Machine-learning estimates for real and hypothetical materials (not simulated directly)

With ML-r²SCAN+rVV10, we obtain for R-3m BaTiF6(01-12) on P3121 Te(10-10) an interface dipole of 0.08 eV. Calculations on Zr3Hf2Al3 [Immm] with ML-DFT (r2SCAN) yield an estimated band gap with spin-orbit coupling of 0.01 eV. With ML-r²SCAN+rVV10, we obtain for Sr2SeS [P4/mmm] an electron mass (along c) of 0.46 m_e. Calculations on YMgNi [C2/m] with ML-DFT (r2SCAN) yield an interband ε2 (1.25 eV) of 25.5. With ML-DFT (r2SCAN), we obtain for AlHf3P2 [P63/mmc] an interband ε2 (0.75 eV) of 36.5. With ML-DFT (r2SCAN), we obtain for Ca2PdPt [P4/mmm] a volume of 21.2 Å³ per atom. Calculations on Cs2ZnAsCl [P21/m] with ML-r²SCAN+rVV10 yield a hole mass (along c) of 4.6 m_e. With ML-r²SCAN+rVV10, we obtain for NbIrSe4 [Pmn21] an elastic constant (C33) of 45 GPa. Calculations on a holmium-on-yttrium substitution in Y10Se9S6 [C2/m] (in the growth that favours it most) with ML-r²SCAN with HSE06 band edges (remark: further charges may be stable) yield a formation energy with Fermi level at valence band top (charge 0) of 0.03 eV. Calculations on In2PdCu4Sb3 [P-4m2] with ML-DFT (r2SCAN) yield a permittivity at 633 nm (ε2) of 24.4. Calculations on Ir7Zn2 [P-3m1] with ML-DFT (r2SCAN) yield an interband ε2 (2 eV) of 32.6. With ML-r²SCAN+rVV10, we obtain for TiPtS4 [C2/m] an estimated least direct gap slope with log volume of 2.69 eV.